Estimated by a model fitted to DFT

When Li on Ga's site next to interstitial C in β-Ga2O3 (C2/m) is calculated with ML-predicted HSE06 (remark: shallow levels aren't counted), the transition level above valence band (+1/0) is 1.37 eV.
We ran surrogate HSE06 on a P atom occupying an O lattice site adjacent to a F atom occupying an O lattice site in m-hafnium(IV) oxide (remark: shallow levels aren't counted) and found that its transition level above valence band (+4/+2) is 2.13 eV.
We ran estimated HSE06 on a Mn atom occupying an Al lattice site adjacent to a Fe atom occupying an Al lattice site in aluminium nitride (remark: shallow levels aren't counted) and found that its transition level above valence band (-1/-2) is 4.06 eV.
When an interstitial Fe atom adjacent to a Cl atom occupying an O lattice site in corundum (aluminum(III) oxide) is calculated with estimated HSE06, the binding energy (positive if they attract) (between neutral defects) is 0.67 eV.
We ran surrogate HSE06 on a Cd atom occupying a Zr lattice site adjacent to an Al atom occupying a Zr lattice site in monoclinic zirconium(IV) oxide (P2₁/c) (remark: shallow levels aren't counted) and found that its transition level above valence band (+1/0) is 0.65 eV.
When Si-vacancy-assisted migration of Si-site Ni in 3C-carborundum (q=-1) is calculated with ML-r²SCAN, the migration barrier is 3.55 eV.
When an interstitial Cu atom adjacent to a Fe atom occupying a Ga lattice site in gallium mononitride is calculated with ML-predicted HSE06 (remark: shallow levels aren't counted), the transition level below conduction band (+2/+1) is 2.47 eV.
We ran ML-r²SCAN on diffusion of interstitial Ni in gallium(III) antimonide (q=+1) and found that its migration barrier is 0.3 eV.
We ran ML-estimated HSE06 on a vacancy on the Ti sublattice adjacent to a Fe atom occupying a Ti lattice site in rutile titanium(IV) oxide (remark: shallow levels aren't counted) and found that its transition level above valence band (-4/-5) is 1.27 eV.
We ran ML-predicted r²SCAN on Ca migration by the interstitial mechanism in Sc2O3 (Ia-3) (bixbyite, charge +2) and found that its migration barrier is 1.85 eV.
We ran ML-estimated HSE06 on an interstitial Na atom adjacent to an Al atom occupying a La lattice site in hexagonal lanthanum sesquioxide and found that its binding energy (positive if they attract) (Al_La(-1) + Na_i(0) → Al_La–Na_i(-1)) is 0.62 eV.
When Se on Si's site next to a vacancy of Si in zinc-blende SiGe (F-43m) (an ordered alloy) is calculated with ML-estimated HSE06 (remark: shallow levels aren't counted), the transition level above valence band (-1/-2) is 0.93 eV.